Output of a DFT surrogate for known or invented materials.

CaHCl (001) on top of As₂Te₃ (001) | ML-r2SCAN+rVV10 (remark: this method failed a lab check) | work of separation 0.21 J/m²
non-crystalline B₂₁.₈Hf₁₈.₆O₃₈.₇N₂₀.₈ | ML-r2SCAN with HSE06's shift (remark: a learned potential made the glass; this method failed a lab check) | predicted Tauc gap 4.11 eV
hexagonal Mn₃As₂IrPt₁₆ (P6₃/mcm) | ML-PBEsol+SOC | phonon-limited resistivity at 300 K 49 μΩ cm
single-layer InSe on a CoSi₂ (110) electrode | ML-r2SCAN+rVV10 with HSE06 band edges (remark: this method failed a lab check) | electron barrier 0.51 eV
Hf7Cu2Ni7Rh4 (P4mm) | ML-r²SCAN | shear modulus 63 GPa
orthorhombic Ti₂Si₆Te₃Se (Cmmm) | ML-r2SCAN, quasi-harmonic to first order | mean linear thermal expansion at 300 K by r2SCAN 9.9 10⁻⁶/K
trigonal Ce₁₀Se₃S₂O₁₀ (P3̄m1) | ML-DD-r2SCANH | predicted band gap 1.86 eV
monoclinic ZnMo₂O₇ (P2₁), Co_{Zn} defect | ML-HSE06 (remark: further charges may be stable) | transition level above valence band (0/-1) 4.54 eV
non-crystalline aluminum-magnesium-oxygen (53 at.% Al, 41 at.% Mg and 6 at.% O, ρ = 1.960 g/cm³) | ML-r2SCAN+rVV10 (remark: a learned potential made the glass) | formation energy -0.21 eV/atom
non-crystalline gallium-indium-antimony (28 at.% Ga, 26 at.% In and 46 at.% Sb) | ML-r2SCAN+rVV10 (remark: a learned potential made the glass) | Young's modulus 45.7 GPa
triclinic C₆H₁₀O₃Se₂·H₂O (P1) | ML-r2SCAN+rVV10 | hole mass 2.97 m_e
tetragonal Ac₂SiS(110) slab (P4/mmm) | an ML model of the study of adsorption in HSE06 (starting from r2SCAN+rVV10's structures) | adsorption energy of S by HSE06 -2.05 eV
Na2CaPuCl8 (P2/m) | ML-r2SCAN+rVV10 | electron effective mass 21.1 electron masses
Bi₂MoO₆ (100) with a SiO₂ (100) [P4₁2₁2] overlayer | ML-r2SCAN+rVV10 with HSE06 band edges | valence offset (film less substrate) -1.14 eV
tetragonal W₅Al₄(631) slab (I4/mmm) | ML-r²SCAN | work function 4.47 eV
monoclinic Mg₄IrAu₃(201̄) slab (C2/m) | ML-r²SCAN | work function 3.99 eV
hexagonal YCo₄Ga (P6/mmm) | ML-r²SCAN | formation energy -0.21 eV per atom
Pm-3n W(110) on F-43m ZnS(111)A, fit 3 | ML-r2SCAN+rVV10 with HSE06 band edges (remark: this method failed a lab check) | electron barrier 1.35 eV
CeInO3 (Pc) | ML-r²SCAN | electronic permittivity 5.11
tetragonal Ba₂GdCu₂RuO₈ (P4/mbm), at T = 300 K | ML-r²SCAN | isotopically pure lattice thermal conductivity 3.6 W/(m K)
monoclinic Be₂Si₂As₃Se(100) slab (C2), from the bulk band edges | ML-HSE06 | ionization energy 5.59 eV
orthorhombic BaCu₂GeS₄(010) slab (I222) | ML-r2SCAN+rVV10 | surface energy 0.41 J/m²
Am2OF4 (R-3m), (0001) surface | ML-r2SCAN+rVV10 | ionization energy 5.00 eV
orthorhombic BaZn₂Ga (Amm2) | ML-r²SCAN | bulk modulus 42.1 GPa
single-layer Bi₂Se₃ on a ZrTe₂ electrode | ML-r2SCAN+rVV10 | unrelaxed work of separation 0.25 J/m²
SrLaMg18Sc4 (P-4m2), (113) surface | ML-r²SCAN | work function 3.47 eV
non-crystalline Sn-Ga-W-O (cation ratio Sn:Ga:W = 72:15:13) | ML-r2SCAN+rVV10 (remark: a learned potential made the glass) | density 6.45 g/cm³
tetragonal Li₄Mn₂Si₃O₁₀ (P4/ncc) | ML-HSE06 | predicted band gap 4.32 eV
tetragonal LiCu₅Ta₂Te₈ (P4̄m2) | ML-r2SCAN, quasi-harmonic to first order | mean linear thermal expansion at 300 K by r2SCAN 14.2 10⁻⁶/K
monoclinic Nb₃W₅Mo₄(101̄) slab (C2/m) | ML-r²SCAN | work function 3.98 eV
triclinic BaTi₁₁O₂₀ (P1̄) | ML-r2SCAN+U | formation energy -3.29 eV per atom
film of Sc₃Be on amorphous ZrO₂, with 4.5 interfacial O atoms per nm² | ML-r²SCAN (remark: a learned potential made the glass; this method failed a lab check) | effective work function 3.52 eV